Surrogate-model predictions

| crystal | functional | remark | work of separation [J/m²] |
|---|---|---|---|
| R-3m GeSb2Te4(0001) on Pmn21 Ag3PS4(010) | ML-r2SCAN+rVV10 | - | 0.29 |
| Fm-3m Rh(110) on R-3 SbI3(01-12) | ML-r2SCAN+rVV10 | this method failed a lab check: work of separation | 2.05 |
| CoSi(100) (P213) grown on NbP(101) (I41md) | ML-r2SCAN+rVV10 | - | 3.24 |
| Hf2Ge(112) (I4/mcm) grown on YSi2(103) (I41/amd) | ML-r2SCAN+rVV10 | - | 2.71 |
| Cu2CdGeTe4(110) (I-42m) grown on Ca2AsI(10-14) (R-3m) | ML-r2SCAN+rVV10 | - | 0.66 |
| ZrO2(001) (P42/nmc) grown on InF3(10-14) (R-3c) | ML-r2SCAN+rVV10 | - | 1.87 |
| VIr3(100) (Pm-3m) grown on Ca3Ti2O7(100) (Cmc21) | ML-r2SCAN+rVV10 | this method failed a lab check: work of separation | 2.36 |
| I4/m Ga2Te5(100) on P-3m1 MgBr2(0001) | ML-r2SCAN+rVV10 | - | 0.17 |
| NiSb(10-10) (P63/mmc) grown on Cs2P3(100) (Fmmm) | ML-r2SCAN+rVV10 | this method failed a lab check: work of separation | 0.49 |
| GaSe(0001) (P-6m2) grown on SrZnO2(001) (Pnma) | ML-r2SCAN+rVV10 | - | 0.45 |
| Cr(110) (Im-3m) grown on LaMg2(100) (Fd-3m) | ML-r2SCAN+rVV10 | - | 2.51 |
| Fe(110) (Im-3m) grown on BaAg2(011) (Imma) | ML-r2SCAN+rVV10 | - | 1.89 |
| I41/a SrZnF4(112) on I41/a SrWO4(112) | ML-r2SCAN+rVV10 | - | 1.18 |
| TaO2(100) (P42/mnm) grown on PtAl(100) (P213) | ML-r2SCAN+rVV10 | - | 1.59 |
| Sn(100) (I41/amd) grown on Pt2Ge3(100) (Pnma) | ML-r2SCAN+rVV10 | - | 2 |
| Si-terminated X1 oxyorthosilicate-type La2SiO5(010) with a Mg(0001) overlayer | ML-r2SCAN+rVV10 | this method failed a lab check: a work of adhesion's change between two substrates | 0.73 |
| V2GaC(0001) (P63/mmc) grown on RuSb2(010) (Pnnm) | ML-r2SCAN+rVV10 | this method failed a lab check: work of separation | 2.99 |
| CoSi(110) (P213) grown on ZnGeP2(110) (I-42d) | ML-r2SCAN+rVV10 | this method failed a lab check: work of separation | 1.65 |
| MnP-type PtSi(111) with a Mg(0001) overlayer | ML-r2SCAN+rVV10 | this method has passed no lab check, and failed one on pairs that react | 2.17 |
| X1 oxyorthosilicate-type La2SiO5(−101) with a CuAu(101) overlayer | ML-r2SCAN+rVV10 | this method failed a lab check: a work of adhesion's change between two substrates | 0.93 |
| MnAs(10-10) (P63/mmc) grown on Cu2CdSnS4(001) (I-42m) | ML-r2SCAN+rVV10 | this method failed a lab check: work of separation | 0.63 |
| Ru(10-11) (P63/mmc) grown on BeS(110) (F-43m) | ML-r2SCAN+rVV10 | this method failed a lab check: work of separation | 2.04 |
| I41/a SrWO4(112) on Pnma BaCl2(001) | ML-r2SCAN+rVV10 | - | 0.76 |
| NaH(100) (Fm-3m) grown on K2HgO2(001) (I4/mmm) | ML-r2SCAN+rVV10 | - | 0.25 |
| NiS(11-20) (R3m) grown on Ni5Ge3(110) (C2) | ML-r2SCAN+rVV10 | - | 2.08 |
| Ti5Si3(10-10) (P63/mcm) grown on InTaO4(110) (P2/c) | ML-r2SCAN+rVV10 | this method failed a lab check: work of separation | 3.3 |
| Pd(100) (Fm-3m) grown on Pd3Sn(100) (Pm-3m) | ML-r2SCAN+rVV10 | - | 4.06 |
| I4/mmm TaNi2(001) on C2/m TiO(20-1) | ML-r2SCAN+rVV10 | - | 3.15 |
| orthorhombic perovskite-type CaTiO3(100) with a Rh(111) overlayer | ML-r2SCAN+rVV10 | this method failed a lab check: a work of adhesion's change between two substrates | 1.16 |
| Ti2AlC(0001) (P63/mmc) grown on CaSnO3(0001) (R-3) | ML-r2SCAN+rVV10 | this method failed a lab check: work of separation | 4.15 |
| TiN(100) (Fm-3m) grown on Cu2ZnGeTe4(001) (I-4) | ML-r2SCAN+rVV10 | this method failed a lab check: work of separation | 1.3 |
| MoP2(010) (Cmc21) grown on NbO(100) (Pm-3m) | ML-r2SCAN+rVV10 | - | 2.53 |